According to ML-r2SCAN, Sc₅Ir₄Al in No. 28 has a highest plasma frequency ωp in any direction of 3.73 eV.